Task: estimate the ML-r2SCAN+rVV10 result for Ag3Si2GeTe6 (space group C2/m, no. 12).
Answer: ρ × λ (best axis) 29 ×10⁻¹⁶ Ω m²

Q: What does ML-r2SCAN+U give for Mo2CaO4 (space group Pnma, no. 62)?
A: The elastic stiffness constant C12 is 101 GPa.

Q: What does ML-r2SCAN shifted to the HSE06 gap give for KAlAsH (space group P63mc)?
A: The n (E ∥ c, λ = 589 nm) is 2.2.

Task: estimate the ML-DFT-r2SCAN result for Sn2AgZn3 (space group P4/mmm, no. 123).
Answer: localized surface plasmon resonance quality factor −ε1/ε2 at 633 nm 1.6

Q: What does ML-r2SCAN+rVV10 give for Hf2ScRbSe6 (space group P-31m, no. 162) (at 300 kelvin)?
A: The frequency at 50% cumulative lattice thermal conductivity is 36 cm⁻¹.

Q: What does ML-DFT-r2SCAN give for Pt4AgIn6Mg2Sr5 (space group Cmm2, no. 35)?
A: The optical absorption per unit volume of a small spherical particle in water between 700 and 1350 nm is 5.8 μm²/μm³.

Q: What does ML-r2SCAN + SOC give for AlCuBi2S5 (space group Pnma, no. 62)?
A: The spin-splitting strength α in the conduction band is 0.000 eV Å.

Q: What does ML-DFT-r2SCAN give for TiIrCu (space group Pnnm)?
A: The mean imaginary part of the interband dielectric function from 800 to 2500 nm is 36.

Q: What does ML-DFT-HSE06 give for TiCu2Tl2S4 (space group P42/mcm, no. 132)?
A: The total magnetic moment per atom is 0.00 μB/atom.

Task: estimate the ML-DFT-r2SCAN result for Co36Ga35Cd (space group P3m1, no. 156).
Answer: ρ 8.7 g/cm3

Task: estimate the ML-DFT-r2SCAN result for Ca7Sn7TePt28W3 (space group F-43m, no. 216).
Answer: total density of states (TDOS) at EF 0.47 per eV per atom

Q: What does ML-DFT-r2SCAN give for L12 Pd3V?
A: The localized surface plasmon resonance quality factor −ε1/ε2 at 633 nm is 0.2.